1. FrTe2U [#194]: ML-r²SCAN+rVV10 shifted to the HSE06 gap optical absorption edge at 10 μm⁻¹ (direct transitions only) 1.50 eV
2. CuLu3O5 [#193]: ML-r²SCAN shifted to the HSE06 gap optical absorption edge at 10 μm⁻¹ (direct transitions only) 4.77 eV